HfAl16ZnCoPt (P212121)
functional: ML-r2SCAN
F_vib(50 K): 42.7 meV/atom

rhombohedral W2AlCoO8 (No. 166)
functional: ML-r²SCAN+U
F_vib(50 K): 75.5 meV/atom

monoclinic Al7ZrN8 (No. 12)
functional: ML-r2SCAN
F_vib(50 K): 90.2 meV/atom

tetragonal Zr2Bi2Sr2OCl2 (No. 139)
functional: ML-r2SCAN
F_vib(50 K): 28.0 meV/atom

orthorhombic TaHf2N (No. 65)
functional: ML-r2SCAN
F_vib(50 K): 42.3 meV/atom

rhombohedral ordered Hf0.5Zr0.5Se2O6 (No. 167)
functional: ML-r2SCAN
F_vib(50 K): 67.3 meV/atom

orthorhombic EuGd7O12 (No. 24)
functional: ML-r2SCAN
F_vib(50 K): 52.6 meV/atom

triclinic Pb3SnTiHfO9 (No. 1)
functional: ML-r²SCAN+rVV10
F_vib(50 K): 53.5 meV/atom

CuCrSO6 (P42nm)
functional: ML-r2SCAN
F_vib(50 K): 85.5 meV/atom

trigonal Na2GeTeO6 (No. 163)
functional: ML-r2SCAN
F_vib(50 K): 71.5 meV/atom

orthorhombic B11H6PtN3F16 (No. 38)
functional: ML-r²SCAN+rVV10
F_vib(50 K): 140.7 meV/atom

tetragonal GaInMgTe4 (No. 82)
functional: ML-r²SCAN+rVV10
F_vib(50 K): 22.4 meV/atom

tetragonal Na2SO4 (No. 121)
functional: ML-r2SCAN
F_vib(50 K): 80.0 meV/atom

monoclinic Bi2Ca9Te6 (No. 14)
functional: ML-r2SCAN
F_vib(50 K): 21.5 meV/atom

LaAgTe2 (P-421m)
functional: ML-r²SCAN+rVV10
F_vib(50 K): 14.7 meV/atom

RbBaSb (P63/mmc)
functional: ML-r²SCAN+rVV10
F_vib(50 K): 11.1 meV/atom

monoclinic Cr2Ca3O9 (No. 11)
functional: ML-r2SCAN
F_vib(50 K): 70.9 meV/atom

monoclinic ZnSr2AsN (No. 11)
functional: ML-r²SCAN+rVV10
F_vib(50 K): 34.5 meV/atom

cubic ordered In0.125Al0.875P (No. 216)
functional: ML-r2SCAN
F_vib(50 K): 54.4 meV/atom

tetragonal AuLi3O2 (No. 136)
functional: ML-r2SCAN
F_vib(50 K): 66.0 meV/atom

triclinic CuO2NH2Br (No. 2)
functional: ML-r²SCAN+rVV10
F_vib(50 K): 150.1 meV/atom

orthorhombic Cu2SiO3 (No. 36)
functional: ML-r2SCAN
F_vib(50 K): 72.4 meV/atom

Ba2CaP2 (Cmc21)
functional: ML-r²SCAN+rVV10
F_vib(50 K): 26.4 meV/atom

tetragonal Ra4OF6 (No. 137)
functional: ML-r2SCAN
F_vib(50 K): 29.8 meV/atom